# ML estimates for possibly hypothetical materials (not first-principles results)

Compound, Space group, System, Method, Remark, Result
Ba2SrTeO6, Fm-3m, N on O's site, ML-DD-RSH-CAM, further charges may be stable, (-/0) charge transition level above the VBM 3.69 eV
Sr2Hf2(O2)F10(20-1) surface, "C2/m, No. 12", -, ML-r²SCAN+rVV10, -, surface energy σ 0.54 J/m2
a-Si0.62Al0.22Y0.16O1.81, -, -, an ML model of a learned potential, -, mass density 2.78 g/cc
alpha-BaSn(PO4)2, -, "Cl-for-O substitution, in the growth environment that most promotes this defect", ML-r²SCAN with HSE06 band edges, further charges may be stable, midgap formation energy 1.17 eV
C10H6CuN6O8, "P-1, No. 2", -, ML-HSE06, -, predicted energy band gap 3.63 eV
Ga2AsP (110)–Pd3P interface, -, -, ML-r²SCAN with HSE06 band edges, this method failed a lab check, Φ_Bn 1.13 eV
BaAlGe, P-6m2, -, ML-r²SCAN, -, average linear thermal expansivity at T = 300 K 15.6 10⁻⁶/K
HoFeAgW3O12, Cm, -, ML-r²SCAN+U, -, elastic shear modulus 40.4 GPa
a-Ta0.65Si0.35O2.325, -, -, ML-r²SCAN, a learned potential made the glass, predicted gap with tail states 3.84 eV
Sn(100) on In2O3(0001) (corundum structure), -, -, ML-r²SCAN+rVV10, this method failed a lab check, interfacial work of separation 1.02 J/m2
Nb4O9(010) surface, "C2/c, No. 15", -, ML-r²SCAN, -, surface energy σ 1.01 J/m2
Ge2OsO6, "Pbcn, No. 60", -, ML-r²SCAN+U, -, predicted energy band gap 0.65 eV